1. MoSeS (R3m, No. 160), F atom occupying a Se lattice site (F_Se): ML-HSE06 (remark: further charges may be stable) transition level above valence band (0/-1) 1.28 eV
2. Zn3Mg2TeS4 (I-4m2, No. 119), Mg vacancy defect (Vac_Mg): ML-DD-RSH-CAM (remark: further charges may be stable) transition level above valence band (0/-1) 0.96 eV
3. tetragonal Pb₃O₄H₂ (P4̄2₁c, No. 114), Mn-on-H substitution: ML-r²SCAN with HSE06 band edges (remark: further charges may be stable) transition level above valence band (0/-1) 2.58 eV
4. SrGeS2 (R3m), interstitial H: ML-HSE06 (remark: further charges may be stable) transition level above valence band (0/-1) 0.87 eV